| Crystal | Space group | Case | Functional | Remark | Result |
|---|---|---|---|---|---|
| Ge10H10N8 | P2_1/c | - | ML-r2SCAN+rVV10 | - | electron density of states mass 1.68 m_e |
| GaCr2VO6 | R3 | - | ML-r2SCAN+U shifted to the HSE06 gap | - | birefringence at long wavelengths 0.0161 |
| Ba3SbN | P63/mmc | S on N's site | ML-HSE06 | further charges may be stable | transition level below conduction band (+1/0) 0.00 eV |
| AlIn2P3 | P6_3mc | 300 K | ML-r2SCAN | - | median free path (heat carriers) 406 nm |